ML estimates for materials that may not exist

Formula & Space group & System & Functional & Remark & (1+/0) charge transition level above the VBM [eV] \\
\hline
BiI3 & R-3 & Se on Bi's site & ML-hybrid DFT (HSE06) & further charges may be stable & 1.19 \\
AgZn2AlS4 & I-42m & Ni on Ag's site & ML-hybrid DFT (HSE06) & further charges may be stable & 1.21 \\
orthorhombic AlGa$_{2}$N$_{3}$ & Cmc2$_{1}$ & Fe atom occupying a Ga lattice site & ML-r2SCAN with HSE06 band edges & further charges may be stable & 0.59 \\
MgTi2O5 & Cmcm & Al on Mg's site & ML-r2SCAN with HSE06 band edges & further charges may be stable & 4.10 \\
triclinic RuP$_{3}$ & P$\bar{1}$ & La atom occupying a P lattice site & ML-DD-RSH-CAM & further charges may be stable & 0.64 \\
orthorhombic Nb$_{3}$AgO$_{8}$ & Ibam & Ti atom occupying an Ag lattice site & ML-hybrid DFT (HSE06) & further charges may be stable & 2.85 \\
tetragonal GdLa$_{2}$KO$_{4}$I$_{2}$ & P4/mmm & Ba atom occupying a K lattice site & ML-hybrid DFT (HSE06) & further charges may be stable & 4.10 \\
triclinic SnTiCa$_{2}$Si$_{2}$O$_{10}$ & P$\bar{1}$ & P atom occupying a Si lattice site & ML-hybrid DFT (HSE06) & further charges may be stable & 3.96 \\
rhombohedral platinum disulfide & R$\bar{3}$m & Br atom occupying a S lattice site & ML-hybrid DFT (HSE06) & further charges may be stable & 1.32 \\
orthorhombic magnesium tin nitride & - & P atom occupying a Sn lattice site & ML-hybrid DFT (HSE06) & further charges may be stable & 2.30 \\
tetragonal ZnCdSiS$_{4}$ & I4mm & S-on-Cd antisite & ML-hybrid DFT (HSE06) & further charges may be stable & 0.71 \\
monoclinic Ba$_{2}$SiSe$_{4}$ & P2$_{1}$ & Si-on-Se antisite & ML-hybrid DFT (HSE06) & further charges may be stable & 1.34 \\
orthorhombic hafnium oxide & Pca2$_{1}$ & Y atom occupying a Hf lattice site & ML-hybrid DFT (HSE06) & further charges may be stable & 0.46 \\
orthorhombic MoWSe$_{4}$ & Cmm2 & H in an interstitial position & ML-r2SCAN+rVV10 with HSE06 band edges & further charges may be stable & 1.08 \\
CdTe & P63mc & In on Cd's site & ML-r2SCAN+rVV10 with HSE06 band edges & further charges may be stable & 1.58 \\
rhombohedral silver gallium oxide & R$\bar{3}$m & C atom occupying an O lattice site & ML-r2SCAN with HSE06 band edges & further charges may be stable & 0.71 \\